Machine-learning estimates, not calculations

When Na(110) on HfSi(111) (FeB structure) is calculated with ML-r2SCAN+rVV10 (remark: this method has passed no lab check, and failed one on pairs that react), the work of separation is 1.12 J/m².
When P63/mmc Ta2AlC(0001) on R-3m RbDyS2(0001) is calculated with ML-r2SCAN+rVV10 (remark: this method failed a lab check: work of separation), the work of separation is 0.39 J/m².
When rhombohedral PdCoO2(01-12) with a tetragonal Zr2Ni(211) overlayer is calculated with ML-r2SCAN+rVV10, the work of separation is 4.19 J/m².
We ran ML-r2SCAN+rVV10 on tetragonal AlInP2(112) [zincblende (110)] with a tetragonal CuAl2(211) overlayer (remark: this method failed a lab check: work of separation) and found that its work of separation is 1.31 J/m².
We ran ML-r2SCAN+rVV10 on rhombohedral SrZrN2(10-14) with a tetragonal NbTe4(100) overlayer (remark: this method failed a lab check: work of separation) and found that its work of separation is 0.81 J/m².
When cubic CuI(100) with a cubic NiAl(110) overlayer is calculated with ML-r2SCAN+rVV10 (remark: this method failed a lab check: work of separation), the work of separation is 0.76 J/m².
When P4/mcc TaTe4(100) on Fm-3m Co2MnAl(111) is calculated with ML-r2SCAN+rVV10, the work of separation is 2.22 J/m².
We ran ML-r2SCAN+rVV10 on the V(110)/AlF3(01−12) (rhombohedral trifluoride type) interface (remark: this method failed a lab check: a work of adhesion's change between two substrates) and found that its work of separation is 1 J/m².
We ran ML-r2SCAN+rVV10 on Pu2C3-type Y2C3(100) with a B2 PrCd(100) overlayer and found that its work of separation is 2.11 J/m².
We ran ML-r2SCAN+rVV10 on orthorhombic LaAsTe(101) with a hexagonal NdGa2(10-12) overlayer (remark: this method failed a lab check: work of separation) and found that its work of separation is 1.28 J/m².
We ran ML-r2SCAN+rVV10 on cubic LuMg(110) with a body-centered cubic W(110) overlayer and found that its work of separation is 3.6 J/m².
We ran ML-r2SCAN+rVV10 on orthorhombic LaYO3(100) with a tetragonal Y2BiO2(103) overlayer (remark: this method failed a lab check: work of separation) and found that its work of separation is 1.32 J/m².